{"compound": "In1 Zn1", "space_group": "P4/mmm", "method": "ML-r²SCAN", "DOS at the Fermi level [per eV per atom]": 0.360}
{"compound": "B4 Mn4 Tm1", "space_group": "P4_2/nmc", "method": "ML-r²SCAN", "DOS at the Fermi level [per eV per atom]": 0.387}
{"compound": "LiMn2Sn", "space_group": "I4/mmm", "method": "ML-r²SCAN", "DOS at the Fermi level [per eV per atom]": 0.444}
{"compound": "Pt5 Rh1 Sc8", "space_group": "I-4", "method": "ML-r²SCAN", "DOS at the Fermi level [per eV per atom]": 0.619}
{"compound": "B6 C4 Cu3 Ta6 V6", "space_group": "Cm", "method": "ML-r²SCAN", "DOS at the Fermi level [per eV per atom]": 0.424}
{"compound": "Ni9 Ti1 V2", "space_group": "P4/mmm", "method": "ML-r²SCAN", "DOS at the Fermi level [per eV per atom]": 0.76}
{"compound": "Ge3 Se1 Y5", "space_group": "P6_3/mcm", "method": "ML-r²SCAN", "DOS at the Fermi level [per eV per atom]": 0.443}
{"compound": "Cu2 Pt5 Sn1", "space_group": "Pbam", "method": "ML-r²SCAN", "DOS at the Fermi level [per eV per atom]": 0.581}
{"compound": "Ca10 In6 Mn3 Sn1", "space_group": "Cmmm", "method": "ML-r²SCAN", "DOS at the Fermi level [per eV per atom]": 0.460}
{"compound": "Ti5Sn2Bi2", "space_group": "Cmce", "method": "ML-r²SCAN", "DOS at the Fermi level [per eV per atom]": 0.602}
{"compound": "Ga1 Hf2 Si2 Zr3", "space_group": "P3m1", "method": "ML-r²SCAN", "DOS at the Fermi level [per eV per atom]": 0.72}
{"compound": "Ir1 Te3 Zr5", "space_group": "C2/m", "method": "ML-r²SCAN", "DOS at the Fermi level [per eV per atom]": 0.541}
{"compound": "Ga1 Zn1 Zr2", "space_group": "P2_1/m", "method": "ML-r²SCAN", "DOS at the Fermi level [per eV per atom]": 0.74}
{"compound": "Au6 Fe2 Mn1", "space_group": "C2/m", "method": "ML-r²SCAN", "DOS at the Fermi level [per eV per atom]": 0.410}
{"compound": "Sb6 Sr1 Zn6", "space_group": "Cmmm", "method": "ML-r²SCAN", "DOS at the Fermi level [per eV per atom]": 0.116}
{"compound": "Os4 Sc1 Zr12", "space_group": "Im-3", "method": "ML-r²SCAN", "DOS at the Fermi level [per eV per atom]": 0.92}